Output of a DFT surrogate for real and hypothetical materials (not calculations):

crystal & space group & theory & estimated least direct gap [eV] \\
\hline
Cd2 Cl7 Na3 & No. 36 & ML-HSE06 hybrid DFT & 4.78 \\
B2 Ge2 O7 & No. 5 & ML-r²SCAN+U & 5.15 \\
F20 Mg1 Mo3 & No. 14 & ML-r²SCAN+U & 3.92 \\
Se18 Si1 Te9 & No. 2 & ML-r²SCAN+rVV10 & 0.82 \\